Formula	Symmetry	Functional	Enthalpy of formation [eV per atom]
U3MnSnP4Ru4	Immm	ML-r2SCAN meta-GGA	-0.8